crystal  space group  method  result
SmTiF7  P2_1, No. 4  ML-r2SCAN meta-GGA  electronic permittivity 2.39
RbBa3Mn3BiS8  C2  ML-r2SCAN and r2SCAN+rVV10  electronic permittivity 5.58
Li2LuYTe4  P2/m, No. 10  ML-r2SCAN and r2SCAN+rVV10  electronic permittivity 7.50
BeSb2S5  P-1, No. 2  ML-r2SCAN meta-GGA  electronic permittivity 8.3
Li2Cd3F8  R-3m, No. 166  ML-r2SCAN meta-GGA  electronic permittivity by r2SCAN 2.25
Rb2Hf(OH)6  R-3, No. 148  ML-r2SCAN meta-GGA  electronic permittivity by r2SCAN 2.61
ordered MgSe0.8S0.2  P3m1, No. 156  ML-r2SCAN meta-GGA  electronic permittivity by r2SCAN 4.14
AgBe2VSe4  P-42m, No. 111  ML-r2SCAN meta-GGA  electronic permittivity 7.16
RaZr6O13  P-1, No. 2  ML-r2SCANh  electronic permittivity 4.11
ordered NaSe0.5S1.5  P6_3/mmc, No. 194  ML-r2SCAN meta-GGA  electronic permittivity by r2SCAN 4.64
Mn2V3O8  C2/m, No. 12  ML-r2SCAN+U and HSE06  electronic permittivity 5.23
K2NaScBi2  Ibam, No. 72  ML-HSE06 hybrid DFT  electronic permittivity 6.88